Estimates for ideal, clean interfaces

formula; theory; remark; W_sep [J/m²]
Sr(111) on TaN-ended TaN(0001) (ε-TaN structure); ML-predicted r²SCAN+rVV10; this method has passed no lab check, and failed one on pairs that react; 2.84
tetragonal yttrium disilicide (001)/zirconium monotelluride (11-20) junction; ML-predicted r²SCAN+rVV10; -; 1.52
PtTe(0001)/aluminum(110) junction; ML-predicted r²SCAN+rVV10; -; 0.89
V6Si5(010)/strontium metavanadate (001) junction; ML-predicted r²SCAN+rVV10; this method failed a lab check: work of separation; 1.79